Machine-learning estimates, not calculations

- orthorhombic Cu3Sn(100) on a trigonal SiO2(10-10) substrate: surrogate r2SCAN+rVV10 (remark: this method failed a lab check: work of separation) work of interfacial separation 1.74 J/m^2
- tetragonal NbAs(101) on a cubic TiRu(100) substrate: surrogate r2SCAN+rVV10 work of interfacial separation 3.88 J/m^2
- orthorhombic TiGe2(010) on a hexagonal BN(0001) substrate: surrogate r2SCAN+rVV10 (remark: this method failed a lab check: work of separation) work of interfacial separation 0.36 J/m^2
- Pm-3m NdB6(111) on P-3m1 SiTe2(0001): surrogate r2SCAN+rVV10 work of interfacial separation 0.64 J/m^2